A fitted model's guesses for real and hypothetical materials (not first-principles results).

When a ScAu4In(100) slab [I-4] is calculated with ML-r2SCAN, the electron work function is 4.5 eV.

We ran ML-r2SCAN on the (10-10) surface of ZrC [P63/mmc] and found that its electron work function is 3.5 eV.

We ran ML-r2SCAN on a Ba3YB24(104) slab [P4/mmm] and found that its electron work function is 3.9 eV.

We ran ML-r2SCAN on the (120) surface of AlSnO2 [P212121] and found that its electron work function is 4.3 eV.

We ran ML-r²SCAN+rVV10 on the (010) surface of CeNi3BiAs2 [Fmm2] and found that its electron work function is 4.0 eV.

When a Zr4GaSi(211) slab [P4/mcc] is calculated with ML-r2SCAN, the electron work function is 3.9 eV.

When a Ni5CuIn2(120) slab [Pbam] is calculated with ML-r2SCAN, the electron work function is 4.5 eV.

We ran ML-r2SCAN on a La4GeS2(100) slab [Cm] and found that its electron work function is 2.6 eV.

We ran ML-r2SCAN on a Ni4Be3Si2(0001) slab [R-3m] and found that its electron work function is 4.8 eV.

We ran ML-r2SCAN on a ScAgC(110) slab [I41md] and found that its electron work function is 3.7 eV.

When a CsPt2Sn3(10-13) slab [P-3m1] is calculated with ML-r2SCAN, the electron work function is 3.3 eV.

When the (011) surface of HfZrAuZn [Amm2] is calculated with ML-r²SCAN+rVV10, the electron work function is 4.1 eV.